formula & method & interfacial energy [J/m^2] \\
\hline
AlN (0001) with a TiSi$_2$ overlayer & ML-DFT (r2SCAN) & 2.1 \\
α-Ga$_2$O$_3$ (0001) with a Zr$_2$Cu overlayer & ML-DFT (r2SCAN) & -4.5 \\
β-Ga$_2$O$_3$ (001) with a TiCu overlayer & ML-DFT (r2SCAN) & -2.9 \\
AuGa on c-BN(110) & ML-DFT (r2SCAN) & 3.6 \\
InAlAs$_2$ (001) with a Pt$_7$Cu overlayer & ML-DFT (r2SCAN) & -0.4 \\
ZnO (000$\bar{1}$) with a SrGe overlayer & ML-DFT (r2SCAN) & -2.0 \\
GaAs (001) with a Ni$_2$Si overlayer & ML-DFT (r2SCAN) & 1.5 \\
4H-SiC (0001) with a MoAl$_5$ overlayer & ML-DFT (r2SCAN) & 1.7 \\